Surrogate-model predictions

Task: estimate the surrogate r²SCAN+rVV10 result for the ZrSi(010)/Ca3WO6(010) interface (remark: this method failed a lab check: work of separation).
Answer: work of separation 1.4 J/m²

Task: estimate the surrogate r²SCAN+rVV10 result for the V2MoO8(010)/BaWO4(112) interface.
Answer: work of separation 0.9 J/m²

Task: estimate the surrogate r²SCAN+rVV10 result for the Zr3Te(110)/KF(100) interface (remark: this method failed a lab check: work of separation).
Answer: work of separation 0.6 J/m²

Task: estimate the surrogate r²SCAN+rVV10 result for the Pd3S(111)/In(101) interface.
Answer: work of separation 2.8 J/m²

Q: What does surrogate r²SCAN+rVV10 give for the Al(100)/BaMg2P2(0001) interface (remark: this method failed a lab check: work of separation)?
A: The work of separation is 0.9 J/m².

Q: What does surrogate r²SCAN+rVV10 give for the Ta(100)/TiN(100) interface?
A: The work of separation is 2.9 J/m².

Q: What does surrogate r²SCAN+rVV10 give for the CoAl(110)/Sc5Si3(10-10) interface?
A: The work of separation is 3.6 J/m².

Task: estimate the surrogate r²SCAN+rVV10 result for the Na(100)/NbSe2(0001) interface.
Answer: work of separation 1.3 J/m²